Machine-learning estimates for possibly hypothetical materials

With ML-r²SCAN with HSE06 band edges, we obtain for the Hᵢ defect in orthorhombic Mg₅(BO₃)₃F [Pnma] (in the growth that favours it most) (remark: further charges may be stable) a defect formation energy at mid-gap of 1.9 eV. Calculations on the junction between Pb₀.₅Sr₀.₅TiO₃ and KNbO₃, strained to NdScO₃ (001) with an ML model of a dielectric-dependent hybrid+SOC (remark: this method failed a lab check) yield a valence band offset ΔEv (positive if lower in KNbO₃) of 0.8 eV. Calculations on monoclinic magnesium mercury selenide (Mg₂HgSe₃) [Cc] with ML-r²SCAN+rVV10 yield an isotopically pure average lattice thermal conductivity at room temperature (r2SCAN, BTE) of 1.3 W m⁻¹ K⁻¹. Calculations on Li (110) on a TaN (112̄0) (ε-TaN structure) substrate with ML-r²SCAN+rVV10 (remark: this method failed a lab check) yield a work of interfacial separation per unit area of 2.1 J/m². Calculations on Al (111) on a NiGe (111) (MnP structure) substrate with ML-r²SCAN+rVV10 (remark: this method failed a lab check) yield a work of interfacial separation per unit area of 2.2 J/m². Calculations on rhombohedral mercury indium telluride (Hg₃In₂Te₆) [R3] with ML-r²SCAN+rVV10 yield a mh* of 0.6 m_0. Calculations on a dilute Fe impurity in bcc W with ML-r²SCAN yield a solution enthalpy referenced to the pure solute element of 1.0 eV. Calculations on the tetragonal AgLaOS (102)/monoclinic As₂Te₃ (100) interface with ML-r²SCAN+rVV10 with HSE06 band edges yield a valence band offset ΔEv (positive if lower in As₂Te₃) of -0.1 eV.